A fitted model's guesses for known or invented materials (not first-principles results)

We ran ML-r²SCAN+rVV10 on orthorhombic GdScO₃ (110) grown on cubic RbCl (100) (remark: this method failed a lab check) and found that its W_sep is 0.61 J m-2. We ran ML-r²SCAN+rVV10 on hexagonal PtSb (101̄0) grown on monoclinic LuTaO₄ (010) (remark: this method failed a lab check) and found that its W_sep is 0.32 J m-2. We ran ML-r²SCAN+rVV10 on hexagonal BN (0001) grown on trigonal BaSb₂O₆ (101̄2) (remark: this method failed a lab check) and found that its W_sep is 0.38 J m-2. We ran ML-r²SCAN+rVV10 on tetragonal PbF₄ (001) grown on monoclinic Y₂SiO₅ (201̄) (remark: this method failed a lab check) and found that its W_sep is 1.37 J m-2. When hexagonal BaAgSb (0001) grown on tetragonal CuGaS₂ (110) is calculated with ML-r²SCAN+rVV10 (remark: this method failed a lab check), the W_sep is 0.61 J m-2. We ran ML-r²SCAN+rVV10 on hexagonal Hf₂S (101̄0) grown on orthorhombic Pd₇Se₄ (110) (remark: this method failed a lab check) and found that its W_sep is 3.17 J m-2. We ran ML-r²SCAN+rVV10 on cubic LiI (100) grown on rhombohedral RbLaS₂ (0001), lattice match 3 (remark: this method failed a lab check) and found that its W_sep is 0.12 J m-2. When P63/mmc Zr(0001) on Ama2 Sr2SnS4(010) is calculated with ML-r²SCAN+rVV10 (remark: this method failed a lab check), the W_sep is 2.51 J m-2. When cubic SiGe (110) grown on cubic Sc₂O₃ (110) is calculated with ML-r²SCAN+rVV10 (remark: this method failed a lab check), the W_sep is 1.43 J m-2. When hexagonal NbSi₂ (0001) grown on hexagonal AlN (112̄0) is calculated with ML-r²SCAN+rVV10 (remark: this method failed a lab check), the W_sep is 2.33 J m-2. We ran ML-r²SCAN+rVV10 on cubic Ag (110) grown on orthorhombic Mg₂PN₃ (100) (remark: this method failed a lab check) and found that its W_sep is 1.01 J m-2. We ran ML-r²SCAN+rVV10 on cubic LiF (100) grown on trigonal TiS₂ (0001) (remark: this method failed a lab check) and found that its W_sep is 0.27 J m-2.